Output of a DFT surrogate for known or invented materials (not first-principles results):

* CrCa2O4 (001) surface [#62]: ML-r2SCAN specific surface energy 0.83 J m⁻²
* Cu8TiSi7Sb16 (100) surface [#82]: ML-r2SCAN specific surface energy 0.60 J m⁻²
* SnPt7Fe8 (001) surface [#139]: ML-r2SCAN specific surface energy 1.45 J m⁻²
* Nb5B6 (131) surface [#65]: ML-r2SCAN specific surface energy 2.99 J m⁻²
* AuScTe2 [P21/c], (110) surface: ML-r²SCAN+rVV10 specific surface energy 0.43 J m⁻²
* NiZr2PS2 (10-1) surface [#11]: ML-r2SCAN specific surface energy 0.67 J m⁻²
* Co15Mg8SrS24 (-111) surface [#1]: ML-r2SCAN specific surface energy 0.69 J m⁻²
* Zr2Ba3NaO9 (10-10) surface [#194]: ML-r2SCAN specific surface energy 0.74 J m⁻²
* PdSe2 (010) surface [#58]: ML-r2SCAN specific surface energy 0.32 J m⁻²
* Ga3YO6 (110) surface [#14]: ML-r²SCAN+rVV10 specific surface energy 1.39 J m⁻²
* K3TlTe2O6 (12-32) surface [#143]: ML-r2SCAN specific surface energy 0.25 J m⁻²
* Ir2CoW (031) surface [#38]: ML-r2SCAN specific surface energy 2.91 J m⁻²